Estimates, from a fitted model

# ML-estimated fundamental gap [electron-volts]; ML-estimated bulk modulus [GPa]; ML-estimated thermal conductivity [W/(m K)]
CoI₄Tl₂ is 2.37, 13.7, 0.441
BiOBr0.35I0.65 is 1.82, 40.3, 0.90
Rb2AgBi(ClBr2)2 is 2.36, 24.1, 0.358
NaPrTe₃ is 0.77, 30.8, 2.49
Pr2WO6 is 3.59, 131, 2.54
RbMn₀.₉₂Ni₀.₀₈F₃ is 6.69, 68, 2.59
Cs0.06Tl0.94S2 is 1.87, 21.0, 0.69
BiTe₀.₃Se₀.₇I is 0.78, 21.8, 0.56
La₁.₃Pr₀.₇Co₂Se₂O₃ is 1.29, 80, 2.04
Bi₂O₀.₅S₂.₅ is 0.84, 51, 0.97
EuBiW₁.₇₅Mo₀.₂₅O₉ is 3.53, 91, 2.01
Ca₀.₉Sr₀.₁Si₂B₂O₈ is 8.09, 109, 3.79
Lu₀.₆₅Pr₀.₃₅VO₄ is 3.46, 127, 5.9
CuSe₁₂Tl₃Zr₂ is 0.95, 32.6, 0.70
Cd₂Si is 0.51, 63, 7.4
Hg₀.₉₆Zn₀.₀₄Te is 0.13, 43.3, 1.24
In₀.₉₆Au₀.₀₄Bi₂S₄Cl is 1.52, 41.1, 0.74
Rb₂Ti₀.₉V₀.₁Cl₆ is 1.94, 14.4, 0.66
ErOF0.5Cl0.5 is 6.13, 93, 3.63
In1.91Zn0.09O3 is 3.58, 175, 8.0
tetragonal Be₀.₇Ba₀.₃Cu₂SnTe₄ [I4̄] is 0.80, 44.8, 1.86
Ba2AlAsO6 [Fm-3m] is 4.35, 145, 4.52
K₂MnO₈Se₂ is 3.59, 37.1, 1.58
Br₆LaLi₃ is 5.57, 24.5, 0.69
K₅Se₃ is 1.52, 22.2, 1.29
Sr₀.₀₉Ba₂.₉₁Er₂P₄O₁₆ is 6.97, 79, 1.69
C₁₂Mn₄OP₆ is 1.75, 47.1, 8.8
YAs2ClO4 is 3.44, 51, 2.36
B₀.₉₇Ga₀.₀₃Sb is 1.40, 106, 148
Eu₂PS₁₁SbSi₃ is 2.35, 35.2, 0.97
Ca3In3B5O15 is 5.01, 119, 6.6
Zr₀.₇₄Ti₀.₂₆S₃ is 1.58, 45.4, 3.32